# Approximate values from a learned model for real and hypothetical materials

compound	space group	system	theory	remark	result
ScFeSi	Pnma	neutral vacant Si site, Si-rich chemical potentials	ML-r²SCAN	-	formation energy 3.41 eV
LiAu2Ga4	Fmmm	(131) slab	ML-r²SCAN	-	vacuum work function 4.19 eV
Zr3Co3Zn	Cmc21	-	ML-r²SCAN	-	estimated energy band gap 0.00 eV
Pt(111)/anatase-structured TiO2(001)	-	-	ML-r2SCAN+rVV10	this method failed a lab check	interfacial work of separation 1.19 J/m^2